Surrogate-model predictions

estimated HSE run on orthorhombic HfO2 (Pca21), interstitial N (N(i)) diffusion, polar orthorhombic, charge state +3 finished: migration barrier = 0.95 eV
estimated HSE run on 4H-SiC, complex formed by a Si-on-C antisite defect and the Mn interstitial finished: association energy ((Si(C)-Mn(i)) (q = +1) from Si(C) (q = 0) + Mn(i) (q = +1), positive if bound) = 0.82 eV
ML-estimated HSE run on cubic Cu2O (Pn-3m), complex formed by Fe at the Cu position and N at the O position finished: association energy ((Fe(Cu)-N(O)) (q = 0) from Fe(Cu) (q = +1) + N(O) (q = -1), positive if bound) = 1.14 eV
ML-estimated HSE run on monoclinic HfZrO4 (Pc), complex formed by B at the Zr position and a Hf vacancy defect, an ordered alloy (remark: shallow levels aren't counted) finished: (0/1−) defect level above the top of the valence band = 1.29 eV
ML-predicted HSE run on cubic GaP, complex formed by K at the Ga position and Ta at the Ga position (remark: shallow levels aren't counted) finished: (1−/2−) defect level above the top of the valence band = 1.99 eV
ML-estimated HSE run on 2H-WSe2, complex formed by F at the Se position and O at the Se position finished: association energy ((F(Se)-O(Se)) (q = -1) from F(Se) (q = -1) + O(Se) (q = 0), positive if bound) = 0.37 eV
ML-estimated HSE run on tetragonal HfSiO4 (I41/amd), complex formed by the H interstitial and the Na interstitial finished: association energy ((H(i)-Na(i)) (q = 0) from H(i) (q = -1) + Na(i) (q = +1), positive if bound) = 0.85 eV
ML-HSE run on alpha-quartz SiO2, complex formed by Sr at the Si position and the K interstitial (remark: shallow levels aren't counted) finished: (1+/0) defect level above the top of the valence band = 1.87 eV
surrogate HSE run on zinc blende GaAs, complex formed by O at the As position and Ti at the Ga position finished: association energy (neutral pair from neutral constituents, positive if bound) = 0.94 eV
surrogate HSE run on anatase TiO2 (I41/amd), complex formed by Ca at the Ti position and Ta at the Ti position (remark: shallow levels aren't counted) finished: (3+/2+) defect level below the bottom of the conduction band = 3.06 eV
ML-r²SCAN run on rhombohedral LaAlO3 (R-3c), interstitial Cd (Cd(i)) diffusion, rhombohedral, charge state 0 finished: migration barrier = 1.05 eV
ML-estimated HSE run on Ga2O3 (C2/m), Fe migration by the interstitial mechanism, β-phase, charge +1 finished: migration barrier = 0.15 eV
surrogate HSE run on zinc blende InP, complex formed by La at the In position and Mg at the In position finished: association energy ((La(In)-Mg(In)) (q = -1) from La(In) (q = 0) + Mg(In) (q = -1), positive if bound) = 0.03 eV
ML-HSE run on argutite (GeO2), complex formed by C at the O position and the H interstitial finished: association energy ((C(O)-H(i)) (q = +7) from C(O) (q = +6) + H(i) (q = +1), positive if bound) = -1.59 eV
estimated HSE run on alpha-SnO, complex formed by Ge at the Sn position and La at the Sn position finished: association energy ((Ge(Sn)-La(Sn)) (q = +1) from Ge(Sn) (q = 0) + La(Sn) (q = +1), positive if bound) = 0.16 eV
ML-HSE run on baddeleyite (ZrO2), complex formed by the Li interstitial and the Ni interstitial (remark: shallow levels aren't counted) finished: (2+/1+) defect level above the top of the valence band = 2.93 eV
surrogate HSE run on wurtzite GaN (P63mc), complex formed by a Ga vacancy defect and the Li interstitial finished: association energy (EF at the CBM, positive if bound) = 3.37 eV
surrogate HSE run on Si-I, complex formed by the Fe interstitial and the H interstitial (remark: shallow levels aren't counted) finished: (1+/0) defect level above the top of the valence band = 0.05 eV
ML-predicted HSE run on wurtzite ZnO, complex formed by an O vacancy defect and a Zn self-interstitial finished: association energy ((Vac(O)-Zn(i)) (q = +4) from Vac(O) (q = +2) + Zn(i) (q = +2), positive if bound) = -1.57 eV
surrogate HSE run on cubic C (Fd-3m), complex formed by substitutional O and the Li interstitial finished: association energy ((O(C)-Li(i)) (q = -1) from O(C) (q = -1) + Li(i) (q = 0), positive if bound) = 5.31 eV
estimated HSE run on hexagonal BN, complex formed by a B-on-N antisite defect and the Cr interstitial (remark: shallow levels aren't counted) finished: (1+/0) defect level above the top of the valence band = 2.59 eV
ML-estimated r²SCAN run on cubic Al (Fm-3m), Al-vacancy-assisted migration of Al-site Li, fcc finished: migration barrier = 0.76 eV
ML-estimated HSE run on MgO (Fm-3m), C on Mg's site next to Li on Mg's site finished: association energy (neutral pair from neutral constituents, positive if bound) = 4.65 eV
estimated HSE run on rhombohedral LiTaO3 (R3c), interstitial Pd (Pd(i)) diffusion, rhombohedral, charge state +2 finished: migration barrier = 1.78 eV
ML-estimated HSE run on alpha-Al2O3 (R-3c), Cl on O's site next to Sn on Al's site finished: association energy ((Cl(O)-Sn(Al)) (q = +2) from Cl(O) (q = +1) + Sn(Al) (q = +1), positive if bound) = -0.41 eV
estimated HSE run on CuAu-I ordered InGaAs2 (P-4m2), complex formed by Be at the Ga position and Ta at the Ga position, an ordered alloy finished: association energy ((Be(Ga)-Ta(Ga)) (q = +1) from Be(Ga) (q = -1) + Ta(Ga) (q = +2), positive if bound) = 0.5 eV
ML-r²SCAN run on cubic Ir (Fm-3m), Ir-vacancy-assisted migration of Ir-site Pt, fcc finished: migration barrier = 2.57 eV
surrogate HSE run on zinc blende SiGe (F-43m), complex formed by the F interstitial and the Li interstitial, an ordered alloy finished: association energy (EF at the VBM, positive if bound) = -0.04 eV
estimated HSE run on cubic In2O3, complex formed by Sb at the In position and Ta at the In position (remark: shallow levels aren't counted) finished: (4+/3+) defect level above the top of the valence band = 2.31 eV
ML-estimated HSE run on sphalerite-type CdTe, complex formed by Cl at the Te position and Sr at the Cd position finished: association energy (EF at the CBM, positive if bound) = 0.41 eV
estimated HSE run on wurtzite AlN, complex formed by Si at the N position and a N self-interstitial finished: association energy ((Si(N)-N(i)) (q = 0) from Si(N) (q = 0) + N(i) (q = 0), positive if bound) = 2.57 eV
surrogate r²SCAN run on hexagonal WS2 (P63/mmc), interstitial Mo (Mo(i)) diffusion, bulk 2H, charge state 0 finished: migration barrier = 1.38 eV